Rough figures, taken from calculations and perturbed at random

At the approximate HSE06 level, the Hf_Zr-F_O complex in m-ZrO2 shows a (1+/0) charge transition level above the VBM of 4.99 eV.
At the approximate HSE06 level, the F_i-V_Si complex in 4H-SiC (remark: v_Si–F_i can rearrange into a lower defect) shows a (2-/3-) charge transition level above the VBM of 3.13 eV.